Estimates, from a fitted model

For each compound: ML-estimated thermal conductivity κ [W m⁻¹ K⁻¹]; ML-estimated Debye temperature [kelvin]
CrCaO₂: 4.95 520
NiAsPt: 8.4 230
cubic Zr₀.₆₉CW₀.₃₁ [#225]: 20.4 660
Al₂MnGe₄O₁₂: 4.82 520
Ag₂KBr₃: 0.291 130
CrGe₂: 3.87 470
KYW₂Se₈: 1.24 150
Co₅Cs₂GeO₁₂Ti₂: 1.83 370